Machine-learning estimates, not calculations

compound & symmetry & case & theory & remark & E(2−/3−) - E$_{VBM}$ [eV] \\
\hline
monoclinic HfO2 & P21/c & In on Hf's site next to Si on O's site & ML-HSE06 & shallow levels aren't counted & 3.7 \\